a-Ga–In–S (79 at.% Ga, 8 at.% In and 13 at.% S) was studied in ML-r2SCAN with HSE06's shift (remark: a learned potential made the glass; this method failed a lab check), where its estimated Tauc band gap equals 0.86 eV.
Within ML-r2SCAN, amorphous scandium yttrium gallium oxide (Y/(Sc+Y+Ga) = 0.33, Ga/(Sc+Y+Ga) = 0.27) (remark: a learned potential made the glass) is found to have an estimated E_g including tail states of 3.92 eV.
Within ML-r2SCAN, an amorphous SiO2/HfO2 stack with an oxide layer whose cations are 50% barium and 50% lutetium at a combined areal density of 10.9×10¹⁴ cm⁻² (remark: a learned potential made the glass; this method failed a lab check; the HfO2 is largely crystalline) is found to have a threshold-voltage change (ΔV_TH) of -0.869 V.
Within ML-r2SCAN+rVV10 with HSE06 band edges, a LaAlO3(110) (Pm-3m)/GaAs(100) (F-43m) heterostructure is found to have a valence band step from GaAs to LaAlO3 of -3.62 eV.
A (10-12)-oriented surface of trigonal In3Na2ScTe6 [P-3m1] was studied in ML-RPBE, where its OH adsorption energy using the revised PBE functional of Hammer, Hansen and Nørskov equals -0.08 eV.
monoclinic C14H9Cl3Te3 [P21] was studied in ML-r2SCAN+rVV10, where its electron effective mass m* equals 2.9 m_e.
an YAg(100) (Pm-3m)/CdSe(10-10) (P63mc) stack was studied in ML-r2SCAN+rVV10 (remark: this method failed a lab check), where its work of separation W_sep equals 2.00 J/m2.
Within ML-r2SCAN, cubic Cu4PtRh [F-43m] is found to have a formation energy per atom of -0.02 eV per atom.
Within ML-r2SCAN on a learned potential's paths, Ta_i migration in monoclinic C27SmTa26 [Cm] (path: the easiest) is found to have an activation energy for migration of 1.26 eV.
Within ML-r2SCAN+rVV10 with HSE06 band edges, Zn_S in hexagonal zinc(II) sulfide [P63mc] (growth conditions most conducive to defect formation) (remark: further charges may be stable) is found to have a formation energy ΔE_f with the Fermi level at the center of the bandgap of 2.88 eV.
S_i in orthorhombic CuNaS2 [Cccm] was studied in ML-r2SCAN with HSE06 band edges (remark: further charges may be stable), where its charge-state transition level (+/0) referenced to the VBM equals 0.46 eV.
Ca5MgCd4O10 [C2/m] was studied in ML-r2SCAN+rVV10 and HSE06, where its high-frequency dielectric constant ε_∞ equals 3.92.
Within an ML model of a dielectric-dependent hybrid + spin-orbit coupling, LaGa0.5Sc0.5O3/Ba0.5Sr0.5HfO3 on LaGa0.5Sc0.5O3(001) (remark: this method failed a lab check) is found to have a conduction band step from LaGa0.5Sc0.5O3 to Ba0.5Sr0.5HfO3 of -1.09 eV.
Within ML-r2SCAN, a-Si-La-O-N (cation ratio Si:La = 87:13, N/(N+O) = 0.29) (remark: a learned potential made the glass) is found to have a dielectric constant κ (static) of 7.7.
orthorhombic F10Mg4Sn2 [Imm2] was studied in ML-r2SCAN, where its shear modulus G equals 24.0 GPa.
Within ML-PBEsol, monoclinic As8Ba3O32PbZr4 [C2] is found to have a bulk elastic modulus of 53 GPa.